# Learned estimates of DFT results for known or invented materials

## In₂Y₄GeTe₄ (I4/mmm)
ML-HSE06 results
estimated band gap: 0.0 eV

## body-centered tetragonal indium(101)/cubic Pd₁₃Te₃(111) interface
ML-r2SCAN+rVV10 results
remark: this method failed a lab check
work of separation: 3.0 J/m²

## gallium antimonide/In₀.₂₅Al₀.₇₅As₀.₅Sb₀.₅ heterojunction on AlAs₀.₃₇₅Sb₀.₆₂₅(001)
ML-HSE06 + SOC results
remark: this method failed a lab check
hole barrier from the first layer into the second: 0.7 eV

## (100) Bi₄In₃ZnLi surface (P4̄2m)
ML-r2SCAN+rVV10 results
work function: 4.2 eV

## nickel monosilicide (011)–scandium trialuminide (111) interface
ML-r2SCAN+rVV10 results
remark: this method failed a lab check
work of separation: 2.6 J/m²

## gold(111)/1L-ZrS₂ junction
ML-r2SCAN+rVV10 with HSE06 band edges results
remark: this method failed a lab check
electron barrier: 0.3 eV

## calcium molybdate (112)–Cu₃Au(111) interface
ML-r2SCAN+rVV10 with HSE06 band edges results
electron barrier: 0.8 eV

## Al₂Mg₃Se₆ (C2), temperature: 300
ML-r2SCAN results
mean lattice thermal conductivity with one isotope of each element at 300 K by the Boltzmann equation in r2SCAN: 6 W/(m K)

## Si₁₋ₓGeₓ (x = 0.65625)/Si₁₋ₓSnₓ (x = 0.0625) heterojunction on Ge(110)
ML-HSE06 + SOC results
remark: this method failed a lab check
hole barrier from the first layer into the second: 0.3 eV

## P₃H₁₀Br₂O₂ (Pna2₁)
ML-r2SCAN+rVV10 results
mean electron effective mass: 2.0 electron masses

## AgRb₂PS₄ (P1̄), temperature: 300
ML-r2SCAN results
mean lattice thermal conductivity with one isotope of each element at 300 K by the Boltzmann equation in r2SCAN: 0.4 W/(m K)

## (001) TaAg₃Te₂S₂ surface (P2₁2₁2₁)
ML-r2SCAN results
ionization potential: 5.2 eV

## hafnium nitride (100)/1L-PdS₂ junction
ML-r2SCAN+rVV10 with HSE06 band edges results
remark: this method failed a lab check
electron barrier: 1.0 eV

## 1L-WS₂ with an a-MgSiO₃ overlayer
ML-r2SCAN with hybrid band edges results
remark: a learned potential made the glass; this method failed a lab check
electron barrier: 2.6 eV

## Pd3Sb7O19 (P-1)
ML-r2SCAN+rVV10 results
bulk modulus: 153 GPa

## Hg6MnAs4Br6 (Pa-3)
ML-r2SCAN+rVV10 results
mean electron effective mass: 0.4 electron masses

## Al₂SrSi₃O₄N₄ (Cmc2₁)
ML-HSE06 results
electronic permittivity: 3.1

## Si-terminated trimolybdenum silicide (110)–calcium(111) interface
ML-r2SCAN+rVV10 results
remark: this method failed a lab check
work of separation: 2.2 J/m²

## ordered In₀.₅Al₀.₅P (I2₁2₁2₁), S atom occupying a P lattice site (S_P)
an ML model of the study of a defect (r2SCAN+rVV10, against HSE06's band edges) results
remark: further charges may be stable
defect's formation energy in mid-gap, under the growth that favours it: 0.4 eV

## BaGeS₂ (P2₁/c), for T = 300 K
ML-r2SCAN+rVV10 results
isotopically pure lattice thermal conductivity: 1.3 W/(m K)

## silicon(001) with a TaPd₂ overlayer, with Ti segregated at the interface
ML-r2SCAN results
interface energy: 0.0 J/m²

## amorphous Zr₀.₆Hf₀.₄O₂
ML-r2SCAN results
remark: a learned potential made the glass
static dielectric constant: 22

## Mg (I4/mmm), dilute limit of Ag doping
ML-r2SCAN results
heat of solution from its element: -0.1 eV

## InAs/In0.0625Al0.9375Sb on InP(001)
ML-HSE06 + SOC results
remark: this method failed a lab check
hole barrier from the first layer into the second: -0.4 eV